Machine-learning estimates, not calculations

Calculations on Nb replacing a Hf atom beside a C_Si substitution in hafnon, HfSiO4 with ML-predicted HSE06 yield a binding energy (positive if they attract) (Fermi level at the valence band's top) of -0.45 eV.
Calculations on Al replacing a Zr atom paired with a Cu interstitial in monoclinic ZrO2 with ML-HSE06 yield an energy lowering upon pairing, Al_Zr(-1) + Cu_i(+2) → Al_Zr–Cu_i(+1) of 1.39 eV.
Calculations on Fe on Ge's site next to a vacancy of Ge in rutile GeO2 with ML-HSE06 yield a pair binding energy at total charge +2 of 0.99 eV.
With estimated HSE, we obtain for a pair made of a substitutional boron impurity at the aluminum site and the vanadium interstitial in AlN a binding energy (isolated defects minus complex) for Fermi energy at the valence band edge of 1 eV.
Calculations on the first-neighbour pair formed by Al on the Si sublattice and Li at a site normally held by Si in alpha-quartz SiO2 with ML-predicted HSE06 yield a reaction energy gain for Al_Si(-1) + Li_Si(-2) → Al_Si–Li_Si(-3) of -1.14 eV.
With ML-HSE06, we obtain for Cd occupying one Ga site in the first coordination shell of the N_i defect in β-Ga2O3 a binding energy (positive if they attract) (Cd_Ga(+1) + N_i(+2) → Cd_Ga–N_i(+3)) of 0.09 eV.
With ML-predicted HSE06, we obtain for Ti in place of one Ga atom paired with W substituting for Ga in zinc-blende GaAs (F-43m) a pair binding energy at total charge +1 of 0.17 eV.
Calculations on Ni on the In sublattice and Ti substituting for In on neighbouring sites in bixbyite In2O3 (Ia-3) with ML-predicted HSE06 yield an energy gain upon Ni_In(-1) + Ti_In(+1) → Ni_In–Ti_In(0) of 0.42 eV.
With ML-predicted HSE06, we obtain for a single La atom replacing Be directly beside the Zn-on-Be substitution in wurtzite BeO (P63mc) a binding energy (positive if they attract) (La_Be(-1) + Zn_Be(-2) → La_Be–Zn_Be(-3)) of 0.5 eV.
Calculations on a complex of interstitial Cr and interstitial Cu in HfO2 (Pca21) with ML-predicted HSE06 yield a neutral complex dissociation energy of 0.95 eV.
With ML-HSE06, we obtain for carbon in place of one selenium atom beside a carbon atom occupying a selenium site in zinc-blende ZnSe a stabilization energy of the pair in C_Se(0) + C_Se(+2) → C_Se–C_Se(+2) of 2.05 eV.
With ML-HSE06, we obtain for the Be_i defect next to F substituting for O in theta-Al2O3 a binding energy at E_F = the valence band's top of -1.09 eV.
Calculations on the Ti_Ga-Y_Ga complex in zinc-blende GaSb with estimated HSE06 yield a binding energy (attraction positive) for Ti_Ga(+1) + Y_Ga(0) → Ti_Ga–Y_Ga(+1) of 0.05 eV.
Calculations on a pair made of the vanadium interstitial and an As-for-Te substitution in CdTe (cadmium telluride) with ML-estimated HSE06 yield a binding energy Eb (positive means attraction) for (As_Te-vanadium_i)^0 formed from As_Te^-1 + vanadium_i^+1 of 0.69 eV.
With ML-predicted HSE06, we obtain for the nearest-neighbour pair of Li at an interstitial site and S substituting for Si in c-Si a charge-neutral pair binding energy of 0.78 eV.
Calculations on vanadium on the Si site adjacent to vanadium on the Si site in 4H-SiC (P63mc, #186) with ML-predicted DFT-HSE06 yield a binding energy of the complex for vanadium_Si′ + vanadium_Si^× → (vanadium_Si-vanadium_Si)′ (positive if bound) of 0.41 eV.
Calculations on a nearest-neighbor pair of an extra, interstitial N atom and substitutional Se on the O sublattice in HfZrO4 (Pc) (an ordered alloy) with surrogate HSE06 yield an energy gain upon Se_O(+2) + N_i(+2) → Se_O–N_i(+4) of -0.01 eV.
With ML-predicted HSE06, we obtain for one W atom in place of a host B atom and B on the N sublattice side by side in bulk hexagonal BN a binding energy at E_F = the valence band's top of 1.97 eV.
Calculations on Sc on In's site next to Si on Ga's site in InGaZnO4 (P2/m) (an ordered alloy) with estimated HSE06 yield a binding energy in the neutral charge state of 0.06 eV.
Calculations on interstitial N beside Nb at a Mg site in rock-salt MgO with ML-HSE06 yield a binding energy of the pair in charge state 0 of 1.31 eV.
With surrogate HSE06, we obtain for the Al_Zn-Br_Te complex in ZnTe (F-43m) a binding energy (attraction positive) for Al_Zn(+1) + Br_Te(+1) → Al_Zn–Br_Te(+2) of -0.23 eV.
Calculations on the Ga_P-Sn_In complex in zinc-blende InP with surrogate HSE06 yield a binding energy in the neutral charge state of 1.31 eV.
With ML-predicted HSE06, we obtain for the Fe_W-P_W complex in bulk 2H-WSe2 an energy gain upon Fe_W(0) + P_W(0) → Fe_W–P_W(0) of 0.07 eV.
With estimated HSE06, we obtain for the Zn_Sc substitutional defect adjacent to Ge at a site normally held by Sc in cubic Sc2O3 an energy released by the reaction Ge_Sc(+1) + Zn_Sc(0) → Ge_Sc–Zn_Sc(+1) of 0.43 eV.